Output of a DFT surrogate for known or invented materials (not first-principles results)

With ML-r2SCAN with HSE06 band edges, we obtain for the C_O defect in cubic BaO (Fm3̄m, #225) (in the growth that favours it most) (remark: further charges may be stable) a formation energy with the Fermi level at midgap of 2.56 eV.
Calculations on the Ca_Ba defect in trigonal BaCa₂As₂ (P3̄m1, #164) (in the growth that favours it most) with ML-r2SCAN+rVV10 with HSE06 band edges (remark: further charges may be stable) yield a formation energy with the Fermi level at midgap of 0.45 eV.
Calculations on the Si_N defect in trigonal Hf₂(CN₂)N₂ (P3̄m1, #164) with an ML model of the study of a defect (r2SCAN, against HSE06's band edges) (remark: further charges may be stable) yield a ΔE_f of the defect at midgap under optimal growth conditions for its formation of 7.69 eV.
Calculations on the Irᵢ defect in tetragonal Cu₂HgSnS₄ (I4̄2m, #121) with an ML model of the study of a defect (r2SCAN, against HSE06's band edges) (remark: further charges may be stable) yield a ΔE_f of the defect at midgap under optimal growth conditions for its formation of 3.24 eV.